Estimated by a model fitted to DFT

We ran ML-predicted HSE06 on interstitial N paired with one Ga atom in place of a host Si atom at nearest-neighbour distance in 4H-SiC (P63mc) and found that its binding energy (positive if they attract) (between neutral defects) is 1.59 eV.
We ran ML-estimated HSE06 on a Co atom at an interstitial site beside O in place of one N atom in hexagonal BN and found that its E_B (neutral) is 1.86 eV.
We ran ML-HSE06 on Al on the Zr site next to Si substituting for Zr in monoclinic ZrO2 and found that its energy lowering upon pairing, Al_Zr(+1) + Si_Zr(+1) → Al_Zr–Si_Zr(+2) is 0.7 eV.
We ran ML-predicted HSE06 on the nearest-neighbour pair of As substituting for O and Cl on the O sublattice in beta-Ga2O3 and found that its neutral binding energy is 2.05 eV.
We ran ML-predicted HSE06 on niobium on the hafnium site beside a Be_Hf substitution in monoclinic HfO2 (P21/c) and found that its equilibrium binding energy at the conduction band's bottom is -0.22 eV.
We ran ML-predicted HSE06 on a nearest-neighbor pair of Y substituting for Zr and B on the Hf site in HfZrO4 (Pc) (an ordered alloy) and found that its defect-pair binding energy for B_Hf(+1) + Y_Zr(-1) → B_Hf–Y_Zr(0) is 1.28 eV.
We ran ML-HSE06 on C at a site normally held by N next to a single Ag atom replacing Ga in wurtzite GaN (P63mc) and found that its binding energy associated with Ag_Ga(+1) + C_N(+1) → Ag_Ga–C_N(+2) is 3.32 eV.
We ran surrogate HSE06 on Mg substituting for Al paired with Ta replacing an Al atom in α-Al2O3 and found that its E_B (neutral) is 5.81 eV.
We ran ML-estimated HSE06 on one Al atom in place of a host Si atom in the first coordination shell of Cl at an interstitial site in diamond cubic Si (Fd-3m) and found that its energy lowering upon pairing, Al_Si(-1) + Cl_i(+1) → Al_Si–Cl_i(0) is 1 eV.